Estimates, from a fitted model

Columns: ML-estimated highest Γ-point phonon frequency [wavenumbers]; ML-estimated fusion temperature [K]; ML-estimated total thermal conductivity [W/m·K]; ML-estimated volume per atom [Å^3]; ML-estimated polycrystalline bulk modulus [GPa]
LiBr0.89Cl0.11, 203 801 1.26 20.6 27.4
H6HfRb2, 1564 997 2.43 15.46 23.1
CsAlTe2 [C2/c], 355 1035 1.06 40.2 12.9
AgMgH4SeO6F, 2507 676 1.11 10.73 46.3
K2Ga2Cl6, 356 549 0.97 27.9 15.0
AlGa12Sn6N5, 534 728 15.9 18.68 73
Tb0.68Ca0.32VO3, 715 2226 2.82 11.33 174
Mg0.7Zn0.3Se, 308 1565 3.87 24.9 55